Surrogate-model predictions.

[an ML model of the study of a defect (r2SCAN, against HSE06's band edges)] Sc3IrO6 in R-3, interstitial H (remark: further charges may be stable): defect formation energy at mid-gap under the most favorable growth conditions = 2.0 eV
[ML-r2SCAN+rVV10 with HSE06 band edges] GaSi4As in P63mc, As vacancy, optimal growth conditions for forming the defect (remark: further charges may be stable): defect formation energy E^f for a mid-gap Fermi level = 3.1 eV
[ML-r2SCAN with HSE06 band edges] pyrochlore Sc2Ge2O7, substitutional N impurity at the O site, optimal growth conditions for forming the defect (remark: further charges may be stable): defect formation energy E^f for a mid-gap Fermi level = 2.4 eV
[ML-r2SCAN with HSE06 band edges] CaFe2O4-type Y2SrO4, substitutional Cu impurity at the Y site, optimal growth conditions for forming the defect (remark: further charges may be stable): defect formation energy E^f for a mid-gap Fermi level = 0.7 eV
[an ML model of the study of a defect (r2SCAN, against HSE06's band edges)] SnCdCu2Se2S2 in C2, substitutional Mg impurity at the Cu site (remark: further charges may be stable): defect formation energy at mid-gap under the most favorable growth conditions = 0.4 eV
[ML-r2SCAN with HSE06 band edges] TiSnO4 in Cm, Cl on O's site, in the growth that favours it most (remark: further charges may be stable): defect formation energy E^f for a mid-gap Fermi level = 0.9 eV
[ML-r2SCAN with HSE06 band edges] Pb4Zr3TiO12 in P1, N on O's site, in the growth that favours it most (remark: further charges may be stable): defect formation energy E^f for a mid-gap Fermi level = 2.6 eV
[ML-r2SCAN with HSE06 band edges] Sr2NF in Fd-3m, substitutional Li impurity at the Sr site, optimal growth conditions for forming the defect (remark: further charges may be stable): defect formation energy E^f for a mid-gap Fermi level = 1.1 eV
[ML-r2SCAN with HSE06 band edges] SnIn2ZnP4 in I-42m, substitutional O impurity at the Zn site, optimal growth conditions for forming the defect (remark: further charges may be stable): defect formation energy E^f for a mid-gap Fermi level = 2.6 eV
[ML-r2SCAN+rVV10 with HSE06 band edges] Rb2AgNbO4 in Fddd, W on Nb's site, in the growth that favours it most (remark: further charges may be stable): defect formation energy E^f for a mid-gap Fermi level = 0.8 eV
[ML-r2SCAN+rVV10 with HSE06 band edges] NaKTe in Pnma, substitutional Ba impurity at the K site, optimal growth conditions for forming the defect (remark: further charges may be stable): defect formation energy E^f for a mid-gap Fermi level = -0.5 eV
[ML-r2SCAN+rVV10 with HSE06 band edges] Al4In3BAs8 in P1, Al on B's site, in the growth that favours it most (remark: further charges may be stable): defect formation energy E^f for a mid-gap Fermi level = -0.1 eV
[ML-r2SCAN with HSE06 band edges] ZnLiCsS2 in I-4m2, Li-on-Zn antisite, optimal growth conditions for forming the defect (remark: further charges may be stable): defect formation energy E^f for a mid-gap Fermi level = -0.4 eV
[ML-r2SCAN with HSE06 band edges] AlZnLa3S7 in P63, substitutional Mg impurity at the Al site, optimal growth conditions for forming the defect (remark: further charges may be stable): defect formation energy E^f for a mid-gap Fermi level = 0.1 eV
[an ML model of the study of a defect (r2SCAN, against HSE06's band edges, with one trapped carrier's self-interaction removed)] GaMgAgY3K3Se3S6 in P1, substitutional As impurity at the S site (remark: further charges may be stable): defect formation energy at mid-gap under the most favorable growth conditions = 1.5 eV
[ML-r2SCAN with HSE06 band edges] Ga2MgBa2P4 in C2/m, substitutional La impurity at the Ba site, optimal growth conditions for forming the defect (remark: further charges may be stable): defect formation energy E^f for a mid-gap Fermi level = 0.7 eV
[ML-r2SCAN+rVV10 with HSE06 band edges] HgCaTe2 in I-42d, Hg-on-Ca antisite, optimal growth conditions for forming the defect (remark: further charges may be stable): defect formation energy E^f for a mid-gap Fermi level = 0.0 eV
[an ML model of the study of a defect (r2SCAN, against HSE06's band edges)] Mo4Ba7O19 in C2/m, substitutional Cl impurity at the O site (remark: further charges may be stable): defect formation energy at mid-gap under the most favorable growth conditions = 0.7 eV
[ML-r2SCAN with HSE06 band edges] Ag3AsS4 in Pmn21, Ag vacancy, optimal growth conditions for forming the defect (remark: further charges may be stable): defect formation energy E^f for a mid-gap Fermi level = 0.3 eV
[an ML model of the study of a defect (r2SCAN+rVV10, against HSE06's band edges, with one trapped carrier's self-interaction removed)] Ba5Sb2O2 in Ima2, substitutional N impurity at the O site (remark: further charges may be stable): defect formation energy at mid-gap under the most favorable growth conditions = 0.7 eV
[ML-r2SCAN with HSE06 band edges] Sc2O2S in P63/mmc, substitutional Zr impurity at the Sc site, optimal growth conditions for forming the defect (remark: further charges may be stable): defect formation energy E^f for a mid-gap Fermi level = -0.5 eV
[ML-r2SCAN with HSE06 band edges] ZnLaPO in P4/nmm, substitutional N impurity at the O site, optimal growth conditions for forming the defect (remark: further charges may be stable): defect formation energy E^f for a mid-gap Fermi level = 0.8 eV
[ML-r2SCAN+rVV10 with HSE06 band edges] AlPS4 in P-42c, substitutional Ba impurity at the Al site, optimal growth conditions for forming the defect (remark: further charges may be stable): defect formation energy E^f for a mid-gap Fermi level = 2.4 eV
[ML-r2SCAN with HSE06 band edges] H30C19N6O7 in P1, Y on N's site, in the growth that favours it most (remark: further charges may be stable): defect formation energy E^f for a mid-gap Fermi level = 5.0 eV